These calculated values have been blurred a little, so none is exact.

The valence-band offset (film minus the substrate) that approximate r2SCAN+rVV10 with HSE06 band edges assigns to the orthorhombic zinc chloride (010)/zinc-blende boron nitride (110) heterointerface is about -0.66 eV.
As for the S-doped Mo Σ3(111) grain boundary (interstitial sites 1 and 3 both occupied), the segregation energy normalized by the number of defects with approximate r2SCAN (Ansatz, on a learned potential's structure, coarse mesh) comes out at about -2.3 eV.
The approximate HSE06 prediction for the association energy for neutral pair from neutral constituents (positive if bound) of the germanium-phosphorus pair (Ge<sub>Si</sub>–P<sub>Si</sub>) in beta-Si<sub>3</sub>N<sub>4</sub> is -0.3 eV.
If approximate r²SCAN is used for the carbon-germanium pair (C<sub>Si</sub>–Ge<sub>Si</sub>) in β-Si<sub>3</sub>N<sub>4</sub>, the resulting relative energy of the most stable configuration found at 3.89 Å separation (q = 0, closest pair set to zero) is 0.18 eV.
Method: approximate HSE06; property: association energy for (V<sub>Y</sub>–H<sub>i</sub>)<sup>4-</sup> formed from V<sub>Y</sub><sup>3-</sup> + H<sub>i</sub><sup>1-</sup> (positive if bound); structure: the vacancy-hydrogen pair (V<sub>Y</sub>–H<sub>i</sub>) in cubic Y<sub>2</sub>O<sub>3</sub> (#206); value: -1.12 eV.
What does approximate HSE06 give for the E<sub>rel</sub> of the interface interstitial vs. the main interface site of substitutional S on Ge or Si sites at the Si<sub>0.5</sub>Ge<sub>0.5</sub>/Ge(001) interface (1.55 × 10¹⁴ atoms per square centimeter) (remark: the alloy is an ordered stand-in)? about -0.21 eV.
Using approximate HSE06+SOC, we find that the change in n-type Schottky barrier height for B for Si in plane 4 (site 1, with 4 Si as neighbours) at a contact of amorphous Co0.50Si0.50 on Si, sample 3 is 1.1 eV.
Entry for the tungsten-vacancy pair (W<sub>Hf</sub>–V<sub>Hf</sub>) in HfZrO<sub>4</sub> (#7, atomically ordered alloy) (remark: W_Hf–v_Hf(-5) may not be converged; some electrons of W_Hf–v_Hf(-7) may be the host's own; W_Hf–v_Hf(-7) may not be converged; W_Hf–v_Hf can rearrange into a lower defect; a level of W_Hf–v_Hf may be missing): approximate PBE0 (5-/7-) transition level above the valence band = 5.8 eV.
The predicted conduction-band offset (top layer minus the bottom layer) for WTeS/MgPSe<sub>3</sub> bilayer, using approximate r2SCAN+rVV10 with HSE06 band edges, is -0.99 eV.
The predicted segregation energy E<sub>seg</sub> from the Si<sub>0.5</sub>Ge<sub>0.5</sub> interior for O_i at the Si<sub>0.5</sub>Ge<sub>0.5</sub>/Ge(001) heterointerface (1.55 × 10¹⁴ atoms per square centimeter) (remark: the alloy is an ordered stand-in), using approximate HSE06, is -0.02 eV.
The valence-band offset (film minus the substrate) for the rhombohedral indium monoselenide (0001)/orthorhombic yttrium orthoaluminate (110) heterointerface, according to approximate r2SCAN+rVV10 with HSE06 band edges, is about 2.3 eV.
The approximate HSE06 value of the E<sub>m</sub> (3D) for migration of the Be<sub>Zn</sub>–V<sub>Zn</sub> pair in zinc-blende ZnS (-2 charge state) is 1.6 eV.
We report the approximate r2SCAN+rVV10 with HSE06 band edges conduction-band offset (film minus the substrate) for the tetragonal zinc silicon arsenide (110)/cubic gallium phosphide (110) heterointerface as about 0.1 eV.
As for the aluminum impurity occupying silicon site 1 in plane 2, surrounded by 4 Si, at an amorphous Zr<sub>0.50</sub>Si<sub>0.50</sub> contact on silicon (sample 1), the segregation energy ΔE<sub>seg</sub> vs. bulk with approximate r2SCAN (VASP, relaxed) comes out at about -1.13 eV.
